Rough figures, taken from calculations and perturbed at random

| Compound | Space group | Case | Theory | Remark | Result |
|---|---|---|---|---|---|
| monoclinic hafnium dioxide | P2₁/c, #14 | native O interstitial adjacent to Hf-site W (Oᵢ–W_{Hf}) | approximate DFT-HSE06 | - | Eb ((W_{Hf}-Oᵢ)⁻¹ formed from W_{Hf}⁺¹ + Oᵢ⁻², energy cost of separating the pair) 1.06 eV |
| zinc-blende CdTe | F-43m | I on Te's site next to a vacancy of Cd | approximate DFT-HSE06 | - | (+1/-1) charge transition level above the VBM 0.4 eV |
| α-stannous oxide | P4/nmm, #129 | O vacancy adjacent to Sn-site In (V_{O}–In_{Sn}) | approximate DFT-HSE06 | - | Eb (neutral defects, energy cost of separating the pair) 0.47 eV |
| hexagonal gallium(III) nitride | - | Ga-site Ca adjacent to N-site As (Ca_{Ga}–As_{N}) | approximate DFT-HSE06 | As_N–Ca_Ga can rearrange into a lower defect | (+2/+1) charge transition level above the VBM 0.8 eV |
| 4H-carborundum | - | O in an interstitial position adjacent to N in an interstitial position (Oᵢ–Nᵢ) | approximate DFT-HSE06 | N_i–O_i can rearrange into a lower defect; N_i can rearrange into a lower defect | Eb (p-type limit, EF = Ev, energy cost of separating the pair) 2.06 eV |
| elemental silicon-I | - | H in an interstitial position adjacent to Ag on a lattice site (Hᵢ–Ag_{Si}) | approximate DFT-HSE06 | at or just beyond a band edge in HSE06 | (-1/-2) charge transition level above the VBM 1.6 eV |
| HfZrO4 | Pc | La on Hf's site next to W on Hf's site, an ordered alloy | approximate DFT-HSE06 | some electrons of La_Hf–W_Hf(-4) may be the host's own; some electrons of La_Hf–W_Hf(-5) may be the host's own; La_Hf–W_Hf(-5) may not be converged | (-4/-5) charge transition level above the VBM 5.72 eV |
| beta-gallia | - | O-site N adjacent to Ga-site Hf (N_{O}–Hf_{Ga}) | approximate DFT-HSE06 | - | (+2/+1) charge transition level above the VBM 1.27 eV |
| 2H-aluminium nitride | - | Al vacancy adjacent to Al-site Y (V_{Al}–Y_{Al}) | approximate DFT-HSE06 | Y_Al–v_Al(+1) can rearrange into a lower defect; Y_Al–v_Al can rearrange into a lower defect; the host may rearrange around Y_Al–v_Al(+1) | (+1/0) charge transition level above the VBM 0.97 eV |
| alpha-quartz GeO2 | P3121 | N on O's site next to P on Ge's site | approximate DFT-HSE06 | the host may rearrange around P_Ge(-1) | Eb (n-type limit, EF = Ec, energy cost of separating the pair) 1.32 eV |
| bixbyite scandium(III) oxide | - | vacancy-assisted diffusion of substitutional Cl on O sites, +3 charge state | approximate DFT-r2SCAN | - | migration barrier in all three dimensions 2.18 eV |
| zinc blende Si₀.₅Ge₀.₅ | F4̄3m, #216 | Si-site C adjacent to Ge-site B (C_{Si}–B_{Ge}), long-range-ordered alloy | approximate DFT-HSE06 | B_Ge–C_Si(-1) can rearrange into a lower defect; C_Si(0) can rearrange into a lower defect | Eb ((B_{Ge}-C_{Si})⁻¹ formed from B_{Ge}⁻¹ + C_{Si}⁰, energy cost of separating the pair) -0.22 eV |
| Y2O3 | Ia-3 | P migration by the interstitial mechanism, bixbyite, charge -1 | approximate DFT-r2SCAN | - | migration barrier in all three dimensions 0.88 eV |
| fcc platinum | - | Hᵢ migration | approximate DFT-r2SCAN | - | migration barrier in all three dimensions 0.46 eV |
| monoclinic zirconium oxide | - | Hᵢ migration, +1 charge state | approximate DFT-r2SCAN | - | (1 0 0) in-plane migration barrier 0.63 eV |
| fcc iridium | - | vacancy-assisted diffusion of substitutional Cr on Ir sites | approximate DFT-r2SCAN | - | migration barrier in all three dimensions 2.93 eV |